Estimated by a model fitted to DFT

Calculations on the selenium-copper pair (Se_O–Cu_i) in monoclinic hafnia with ML-estimated HSE yield an association energy for Se_O× + Cu_i′ -> (Se_O–Cu_i)′ (energy released on pairing) of 0.9 eV.

With ML-predicted HSE, we obtain for the bismuth-sodium pair (Bi_Si–Na_i) in silicon-I an association energy for Bi_Si× + Na_i• + e⁻ -> (Bi_Si–Na_i)× (energy released on pairing) of 0.18 eV.

With ML-HSE, we obtain for As on Al's site next to Mo on Al's site in θ-Al2O3 (space group C2/m) an association energy for neutral pair from neutral constituents (energy released on pairing) of 0.26 eV.

Calculations on the gold-ruthenium pair (Au_Si–Ru_C) in 4H-silicon carbide with ML-estimated HSE yield an association energy for Fermi energy at the valence band edge (energy released on pairing) of 2.34 eV.

Calculations on F on N's site next to Sn on Ga's site in wurtzite GaN (space group P63mc) with ML-estimated HSE yield an association energy for Fermi energy at mid-gap (energy released on pairing) of -1.06 eV.

With ML-predicted HSE, we obtain for the molybdenum-tungsten pair (Mo_Zr–W_Zr) in monoclinic zirconium dioxide an association energy for Fermi level at the host's own trapped hole's level (energy released on pairing) of -0.44 eV.

Calculations on the nitrogen-manganese pair (N_As–Mn_i) in zinc blende gallium(III) arsenide with estimated HSE yield an association energy for N_As× + Mn_i× -> (N_As–Mn_i)× (energy released on pairing) of 0.35 eV.

Calculations on the tin-potassium pair (Sn_Si–K_i) in α-quartz silicon dioxide with ML-HSE yield an association energy for Fermi energy at the conduction band edge (energy released on pairing) of 1.86 eV.